Neural-network predictions for known or invented materials (not calculations):

crystal	symmetry	system	theory	remark	result
Fr4Tl2Pb3F12	Cc	-	ML-r²SCAN	-	electronic permittivity 3.0
strontium diselenite (SrSe2O5)	#14	-	ML-r²SCAN	-	hole mass 7 m_e
AgCuVO4	#82	-	ML-r2SCAN+U	-	mean electron effective mass 6 m_e
Bi	R-3m	dilute Mn solute	ML-r2SCAN+rVV10	-	heat of solution from its element 1.0 eV
orthorhombic RuB2 (110) on orthorhombic Sr2Nb2O7 (010)	-	-	ML-r2SCAN+rVV10	this method failed a lab check	work of separation 1.0 J/m²
Sr2La2ZnGa	#123	-	ML-r²SCAN	-	plasma frequency 2.8 eV
La2Pd3AgSb4	#115	-	ML-r²SCAN	-	plasma frequency 3.4 eV
melt-quenched amorphous Hf24.5Zr7.5Mg2O66	-	-	ML-r2SCAN+rVV10	a learned potential made the glass	Young's modulus 147 GPa
melt-quenched amorphous GaGeTe (atomic ratio Ga:Ge:Te = 17:31:52)	-	-	ML-r2SCAN with HSE06's shift	a learned potential made the glass; this method failed a lab check	estimated Tauc gap 0.6 eV
β-(AlxGa1−x)2O3 (x = 0.375)/β-(AlxGa1−x)2O3 (x = 0.625), pseudomorphic on β-Al0.75In0.25GaO3(−201)	-	-	an ML model of a dielectric-dependent hybrid with spin–orbit coupling	this method failed a lab check	electron barrier from the first layer into the second 0.4 eV
ordered GeSe0.5S0.5	#26	aluminum dopant on a germanium site (AlGe)	ML-HSE	further charges may be stable	transition level above valence band (0/-1) 0.9 eV
amorphous Ga10Ge7As83	-	-	ML-r2SCAN+rVV10	a learned potential made the glass	density 4.9 g/cm³